| Compound | Space group | Case | Method | Tunnelling contribution as a percentage of thermal conductivity |
|---|---|---|---|---|
| AcLaSb3As3O18 | Pnma, orthorhombic | at 300 K | ML-r2SCAN | 14.0 |
| strontium vanadium oxide SrVO3 | P21/m, monoclinic | at 300 K | ML-r2SCAN+U | 6.0 |
| Sr11Ca3Sm2Sb2S20 | P-1, triclinic | at 300 K | ML-r2SCAN+rVV10 | 14.6 |
| yttrium oxide YO2 | P-1, triclinic | at 300 K | ML-r2SCAN | 5.4 |
| B7TlO12 | I212121, orthorhombic | at 300 K | ML-r2SCAN | 23.0 |
| NiInYO4 | R3m | at 300 K | ML-r2SCAN+U | 2.8 |
| Nd7MgSe7F9 | R3, rhombohedral | at 300 K | ML-r2SCAN | 23.4 |
| Sb2Cr3HfS8 | Pmna | at 300 K | ML-r2SCAN | 7.2 |